# Estimates from a network trained on simulations for materials that may not exist

[ML-DFT-r2SCAN] monoclinic CuCaAs2O7 (space group P2_1/c): hole mass = 16.6 m_e
[ML-RPBE] tetragonal CoMgSi (space group P4/nmm), (001) surface: adsorption energy of C by RPBE = 3.05 eV
[ML-DFT-r2SCAN] Ba2ScTeO6 (space group Fm-3m): estimated band gap = 0.00 eV
[ML-DFT-r2SCAN] triclinic Ir2Mo6Ni5Cu4Ga10 (space group P-1): shear modulus = 82 GPa
[ML-DFT-r2SCAN] largely disordered PtY on an a-Al2O3 substrate (remark: a learned potential made the glass; this method failed a lab check): effective work function = 3.40 eV
[ML-r2SCAN+rVV10] hexagonal MnCl (space group P6_3/mmc): shear modulus = 13.0 GPa
[an ML model of an optimally tuned hybrid with spin-orbit coupling] C8H20N6NiS2 (space group P-1): estimated band gap = 4.94 eV
[ML-r2SCAN+rVV10] bilayer CrOBr (remark: this method failed a lab check): work of separation = 0.251 J/m²
[ML-HSE06 + SOC] InxGa1−xAs (x = 0.5)/InxAl1−xAs (x = 0.125) interface grown on In0.75Al0.25As(001) (remark: this method failed a lab check): electron barrier from the first layer into the second = 0.75 eV
[ML-DFT-r2SCAN] hexagonal Ni4YbB (space group P6/mmm), (11-20) surface: work function = 4.05 eV
[ML-DFT-r2SCAN] triclinic SrGa2Se4O12 (space group P-1): hole mass = 7.1 m_e
[ML-r2SCAN+rVV10] cubic Ti2C(111)/tetragonal Li2CN2(101) interface (remark: this method failed a lab check): work of separation = 1.67 J/m²